A fitted model's guesses:

With ML-r²SCAN, we obtain for the Ge_Sn + Sn_Ge antisite pair in SnGeP2 (space group No. 122) (charge: 0) a formation energy of a pair of neighbouring anti-site defects of -0.01 eV. With ML-r²SCAN, we obtain for Nb and Co on each other's sites in Nb7VCo8O32 (space group P6322) (charge: 0) a formation energy of a pair of neighbouring anti-site defects of 1.32 eV.